These calculated values have been blurred a little, so none is exact

crystal  case  method  result
wurtzite GaN  In on Ga's site next to Zn on Ga's site  approximate HSE06  Fermi-level-dependent binding energy at the valence band's top 0.42 eV
w-AlN  complex of substitutional Ca on the Al sublattice and Ge in place of one Al atom  approximate HSE06  charge-neutral pair binding energy 4.55 eV